Estimates for ideal, clean interfaces

According to ML-predicted r2SCAN+rVV10, YB12 (100) on a ThN (100) substrate has a separation work of 3.3 J m⁻². According to ML-predicted r2SCAN+rVV10, Hf2Te (001) on a ZrGe2 (001) substrate has a separation work of 1.7 J m⁻². At the ML-predicted r2SCAN+rVV10 level, ZrH2 (112) on a Ti3AlN (100) substrate shows a separation work of 2.3 J m⁻². At the ML-predicted r2SCAN+rVV10 level, Cmmm Ta5B6(010) on P4/nmm SnO(001) (remark: this method failed a lab check: work of separation) shows a separation work of 1.4 J m⁻². According to ML-predicted r2SCAN+rVV10, Sc5Ge3 (10-11) on a TiTe2 (0001) substrate has a separation work of 1.3 J m⁻². At the ML-predicted r2SCAN+rVV10 level, Pm-3m FeNi3(100) on I-42m Zr3GeO8(001) (remark: this method failed a lab check: work of separation) shows a separation work of 2.3 J m⁻². At the ML-predicted r2SCAN+rVV10 level, Ra (100) on a Ca2Ta2O7 (100) substrate (remark: this method failed a lab check: work of separation) shows a separation work of 1.1 J m⁻². According to ML-predicted r2SCAN+rVV10, Ti2AlC (0001) on a LaSn3 (111) substrate has a separation work of 3.1 J m⁻². At the ML-predicted r2SCAN+rVV10 level, NiSb (10-11) on a tetragonal YSi2 (001) substrate shows a separation work of 2.8 J m⁻². According to ML-predicted r2SCAN+rVV10, Pm-3m VTc(110) on P3121 GeO2(10-10) (remark: this method failed a lab check: work of separation) has a separation work of 3.3 J m⁻². At the ML-predicted r2SCAN+rVV10 level, Fm-3m Pd(110) on P21/m Nb2Se3(10-1) shows a separation work of 1.8 J m⁻². At the ML-predicted r2SCAN+rVV10 level, Nb3Te (110) on a Pd7Se2 (001) substrate shows a separation work of 4.8 J m⁻².